- monoclinic GaSn2Y2 (#12): ML-r2SCAN meta-GGA elastic modulus c11 108 GPa
- ScMnNi (Imma): ML-r2SCAN meta-GGA elastic modulus c11 199 GPa
- MgCuSi6 (P2/m): ML-r2SCAN meta-GGA elastic modulus c11 164 GPa
- Ca3P2 (Ia-3): ML-r²SCAN+rVV10 elastic modulus c11 71 GPa